Values estimated by a neural network (not calculations):

## rutile-type GeO₂ (100)–In (101) interface
ML-r²SCAN+rVV10 results
remark: this method failed a lab check
wetting angle: 91 deg

## VSi₂ (11−21)–In (101) interface
ML-r²SCAN+rVV10 results
remark: this method failed a lab check
wetting angle: 1 deg